{"formula": "Cu8Au3", "sg": "#12", "xc": "ML-HSE06", "estimated band gap [eV]": 0.0}
{"formula": "2L-Ga2Te5", "xc": "ML-r2SCAN+rVV10", "remark": "this method failed a lab check", "work of separation [J/m²]": 0.28}
{"formula": "ScTaO4", "sg": "#13", "case": "Ti atom occupying a Ta lattice site", "xc": "ML-r2SCAN with HSE06 band edges", "remark": "further charges may be stable", "transition level above valence band (0/-1) [eV]": 1.1}
{"formula": "Mg2Ta2ZnO8", "sg": "#64", "xc": "ML-r2SCAN", "shear modulus [GPa]": 56}